Estimates for ideal, clean interfaces

Within ML-r2SCAN+rVV10, LaAlO3 (10-14) (R-3c) grown on TlCl (110) (Pm-3m) is found to have a work of separation of 0.77 J m-2.
MoP (10-10) (P-6m2) grown on WP2 (010) (Cmc21) was studied in ML-r2SCAN+rVV10, where its work of separation equals 1.93 J m-2.
Within ML-r2SCAN+rVV10, TmTl (110) (Pm-3m) grown on LiI (110) (Fm-3m) (remark: this method failed a lab check: work of separation) is found to have a work of separation of 0.63 J m-2.
Within ML-r2SCAN+rVV10, NdHg (100) (Pm-3m) grown on In (101) (I4/mmm) is found to have a work of separation of 1.95 J m-2.
Within ML-r2SCAN+rVV10, Pnma IrSi(101) on P63/mmc BN(0001) (remark: this method failed a lab check: work of separation) is found to have a work of separation of 0.41 J m-2.
Within ML-r2SCAN+rVV10, Tb (10-10) (P63/mmc) grown on MoN (10-10) (P63mc) is found to have a work of separation of 3.69 J m-2.
Pmmn Ag3Sn(100) on P-31c Ti6O(10-10) was studied in ML-r2SCAN+rVV10, where its work of separation equals 3.21 J m-2.
Within ML-r2SCAN+rVV10, BeTe (100) (F-43m) grown on InP (100) (F-43m) is found to have a work of separation of 1.83 J m-2.
Within ML-r2SCAN+rVV10, P6422 TaSi2(10-10) on Fm-3m BaTe(100) (remark: this method failed a lab check: work of separation) is found to have a work of separation of 1.23 J m-2.
ZrB12 (111) (Fm-3m) grown on AlN (10-10) (P63mc) was studied in ML-r2SCAN+rVV10 (remark: this method failed a lab check: work of separation), where its work of separation equals 2.89 J m-2.
Hf5Ge3 (10-10) (P63/mcm) grown on IrO2 (100) (P42/mnm) was studied in ML-r2SCAN+rVV10, where its work of separation equals 5.96 J m-2.
Within ML-r2SCAN+rVV10, TiSe2 (0001) (P-3m1) grown on NiSi (111) (Pnma) is found to have a work of separation of 1.28 J m-2.
Within ML-r2SCAN+rVV10, MoC (10-10) (P-6m2) grown on TaB2 (0001) (P6/mmm) is found to have a work of separation of 6 J m-2.
Within ML-r2SCAN+rVV10, LuNiSb (100) (F-43m) grown on GeTe (110) (Fm-3m) is found to have a work of separation of 1.54 J m-2.
Within ML-r2SCAN+rVV10, Ta6S (10-1) (C2/c) grown on W (100) (Pm-3n) is found to have a work of separation of 4.89 J m-2.
TaN (11-20) (P-62m) grown on BaZrO3 (100) (Pm-3m) was studied in ML-r2SCAN+rVV10 (remark: this method failed a lab check: work of separation), where its work of separation equals 1.59 J m-2.
a Ti (0001)/ζ-Fe2N-type W2C (101) stack was studied in ML-r2SCAN+rVV10 (remark: this method has passed no lab check, and failed one on pairs that react), where its work of separation equals 5.39 J m-2.
Within ML-r2SCAN+rVV10, ScAl3 (110) (Pm-3m) grown on CaCd2Sb2 (0001) (P-3m1) (remark: this method failed a lab check: work of separation) is found to have a work of separation of 1.47 J m-2.
Mo3B2 (100) (P4/mbm) grown on Li3N (10-10) (P6/mmm) was studied in ML-r2SCAN+rVV10 (remark: this method failed a lab check: work of separation), where its work of separation equals 2.82 J m-2.
LaAlO3 (110) (Pm-3m) grown on Li2Se (110) (Fm-3m) was studied in ML-r2SCAN+rVV10, where its work of separation equals 0.77 J m-2.
Ir2P (100) (Fm-3m) grown on V (100) (Im-3m) was studied in ML-r2SCAN+rVV10, where its work of separation equals 6.64 J m-2.
TaN (100) (Fm-3m) grown on TaRu (110) (P4/mmm) was studied in ML-r2SCAN+rVV10, where its work of separation equals 3.73 J m-2.
Within ML-r2SCAN+rVV10, Fe (110) (Im-3m) grown on TmTl (110) (Pm-3m) is found to have a work of separation of 3.03 J m-2.
Within ML-r2SCAN+rVV10, Cd (0001) (P63/mmc) grown on SrSn (111) (Cmcm) is found to have a work of separation of 0.97 J m-2.
Within ML-r2SCAN+rVV10, SrZnF4 (112) (I41/a) grown on LuTaO4 (010) (P2/c) is found to have a work of separation of 1.52 J m-2.
Within ML-r2SCAN+rVV10, Bi2OS2 (001) (P4/nmm) grown on CaSe (100) (Fm-3m) is found to have a work of separation of 0.36 J m-2.
CuTe (001) (Pmmn) grown on NbRuSb (100) (F-43m) was studied in ML-r2SCAN+rVV10 (remark: this method failed a lab check: work of separation), where its work of separation equals 1.09 J m-2.
Within ML-r2SCAN+rVV10, P21/c MoO2(10-1) on I4/mmm Li2CN2(101) (remark: this method failed a lab check: work of separation) is found to have a work of separation of 0.96 J m-2.
Within ML-r2SCAN+rVV10, Cd (0001) (P63/mmc) grown on YNi2 (100) (Fd-3m) is found to have a work of separation of 2.17 J m-2.
Within ML-r2SCAN+rVV10, HfSi2 (010) (Cmcm) grown on Ca2Ga2O5 (110) (Ima2) (remark: this method failed a lab check: work of separation) is found to have a work of separation of 1.99 J m-2.
Cmcm VB(001) on P6/mmm ThIr5(11-21) was studied in ML-r2SCAN+rVV10, where its work of separation equals 5.48 J m-2.
Within ML-r2SCAN+rVV10, CoSi (100) (P213) grown on TaN (10-10) (P-62m) is found to have a work of separation of 3.47 J m-2.